The ML-estimated bandgap of Ga0.878Al0.122As0.113Sb0.887 is on the order of 0.8 eV.
At room temperature, Cd0.71Sr0.29F2 [Fm-3m] has an ML-estimated heat conductivity of 1.85 W/mK.
The ML-estimated bulk modulus of Co2LaB2C is on the order of 150 GPa.
% BeDyKH6: ML-estimated volume per atom = 11.84 Å³